Machine-learning estimates, not calculations

crystal	symmetry	system	theory	remark	result
polar orthorhombic HfO2	-	B_Hf substitutional defect as a nearest neighbour of Ti occupying one Hf site	surrogate HSE06	-	binding energy (positive if they attract) (B_Hf(-2) + Ti_Hf(-2) → B_Hf–Ti_Hf(-4)) -0.11 eV
α-Al2O3	-	S atom at an interstitial site in charge state 0	ML-predicted r2SCAN	-	hopping barrier for long-range diffusion 1.5 eV
2H-MoS2	P63/mmc	single Ni interstitial and an interstitial Co atom on neighbouring sites	ML-HSE06	-	pair binding energy for a Fermi level at mid-gap 0.01 eV
beta-Ga2O3	C2/m	nearest-neighbour configuration of the Ti_Ga substitutional defect and an extra N atom between lattice sites	ML-HSE06	-	energy released by the reaction Ti_Ga(+1) + N_i(0) → Ti_Ga–N_i(+1) 0.18 eV
monoclinic ZrO2	-	F on O's site next to Mn on Zr's site	surrogate HSE06	-	energy released by the reaction F_O(+1) + Mn_Zr(0) → F_O–Mn_Zr(+1) 0.12 eV
4H-CSi	P6₃mc	vanadium interstitial neighboring a B substitutional on C	estimated DFT-HSE06	shallow levels aren't counted	E(2+/1+) - E_VBM 1.22 eV
α-quartz SiO2	-	C at an interstitial site paired with S substituting for O at nearest-neighbour distance	ML-estimated HSE06	shallow levels aren't counted	ε(-1/-2) above the valence band maximum 5.9 eV
beta-Si3N4	P63/m	nearest-neighbour configuration of P substituting for N and Hf on the Si sublattice	ML-HSE06	shallow levels aren't counted	0/-1 thermodynamic level below the CBM 1.51 eV
wurtzite GaN	-	F_N-I_N complex	ML-HSE06	-	binding energy (positive if they attract) (F_N(0) + I_N(0) → F_N–I_N(0)) 1.07 eV
wurtzite AlN	-	Ca occupying one Al site directly beside Cl on the N sublattice	ML-HSE06	-	stabilization energy of the pair in Ca_Al(-1) + Cl_N(0) → Ca_Al–Cl_N(-1) 0.46 eV
Si2N2O	Cmc21	interstitial Mn in the +3 charge state, orthorhombic	ML-r2SCAN	-	migration barrier 0.67 eV
crystalline InGaZnO4, with Ga and Zn ordered in rows	-	B at a Ga site next to Ba on the Zn site	ML-estimated HSE06	-	energy gain upon B_Ga(0) + Ba_Zn(0) → B_Ga–Ba_Zn(0) 0.6 eV
zinc-blende GaP	-	complex of zinc in place of one gallium atom and a Mn_i interstitial	estimated HSE06	-	complex binding energy with E_F at the conduction band's bottom 0.21 eV
Hf0.5Zr0.5O2 in hafnia's polar orthorhombic form, with Hf and Zr in alternate (001) planes	-	yttrium in place of one zirconium atom paired with a Zn_Zr substitution	ML-HSE06	-	binding energy (Fermi level at mid-gap) -0.2 eV
cubic BN	-	Y on B's site next to a vacancy of N	ML-HSE06	-	association energy for Y_B(0) + v_N(-1) → Y_B–v_N(-1) 4.3 eV
cassiterite (SnO2)	-	one Ga atom in place of a host Sn atom in the first coordination shell of Ag substituting for Sn	surrogate HSE06	-	binding energy of the pair in charge state -1 0.6 eV
C	Fd-3m	P_C-K_i complex	ML-estimated HSE06	-	binding energy (positive if they attract) (Fermi level at the conduction band's bottom) 1.41 eV
HfSiO4	I41/amd	Sn_Hf substitution paired with a Ta atom occupying a Hf site	ML-predicted HSE06	-	neutral complex dissociation energy 0.02 eV
bixbyite In2O3	-	S_O-Y_In pair	ML-estimated HSE06	shallow levels aren't counted	+2/0 ionization level above the VBM 1.65 eV
rutile TiO2	P42/mnm	1NN complex of substitutional Lu on the Ti site with substitutional Na on the Ti site	surrogate HSE06	shallow levels aren't counted	charge transition level (-1/-2) below the conduction band minimum 2.79 eV
zinc-blende InP	-	Ti on In's site next to a vacancy of In	ML-HSE06	shallow levels aren't counted	transition level above valence band (-1/-2) 0.71 eV
GaAs	F-43m	Ta(i) in charge state +3, zinc-blende	ML-HSE06	-	rate-limiting migration barrier 1.85 eV
diamond cubic Si	Fd-3m	1NN complex of one Li atom in an interstitial position with a single As atom replacing Si	surrogate HSE06	shallow levels aren't counted	transition level for +2/0 relative to the VBM 0.89 eV